Estimated by a model fitted to DFT

At the estimated r2SCAN+rVV10 level, RuB2(001) (Pmmn)/Mg2Sn(110) (Fm-3m) (remark: this method failed a lab check: work of separation) shows a work of separation of 2.67 J m⁻².
According to estimated r2SCAN+rVV10, Ti2GaN(0001) (P63/mmc)/BiFeO3(11-20) (R3c) (remark: this method failed a lab check: work of separation) has a work of separation of 5.08 J m⁻².
According to estimated r2SCAN+rVV10, Co(100) (Fm-3m)/CoGa3(001) (P42/mnm) has a work of separation of 3.37 J m⁻².
According to estimated r2SCAN+rVV10, Pt(100) (Fm-3m)/Sc3InN(100) (Pm-3m) has a work of separation of 5.04 J m⁻².
According to estimated r2SCAN+rVV10, V(110) (Im-3m)/BaCu2S2(100) (Pnma) (remark: this method failed a lab check: work of separation) has a work of separation of 3.36 J m⁻².
According to estimated r2SCAN+rVV10, a film of Fe(110) on ZnGa2O4(001) (remark: this method failed a lab check: a work of adhesion's change between two substrates) has a work of separation of 1.7 J m⁻².
According to estimated r2SCAN+rVV10, P-6m2 WC(10-10) on Pnma Ni2Si(001) has a work of separation of 3.96 J m⁻².
At the estimated r2SCAN+rVV10 level, NbN(10-10) (P-6m2)/Li2O(111) (Fm-3m) (remark: this method failed a lab check: work of separation) shows a work of separation of 0.82 J m⁻².
At the estimated r2SCAN+rVV10 level, CeO2(111) (Fm-3m)/Xe(111) (Fm-3m) shows a work of separation of 0.17 J m⁻².
At the estimated r2SCAN+rVV10 level, a film of Ta(110) on Ta2Si(101) (remark: this method has passed no lab check, and failed one on pairs that react) shows a work of separation of 4.43 J m⁻².
At the estimated r2SCAN+rVV10 level, TiAl3(101) (I4/mmm)/TeO3(11-20) (R-3c) (remark: this method failed a lab check: work of separation) shows a work of separation of 6.09 J m⁻².
At the estimated r2SCAN+rVV10 level, NiF2(110) (P42/mnm)/AgGaSe2(101) (I-42d) shows a work of separation of 0.7 J m⁻².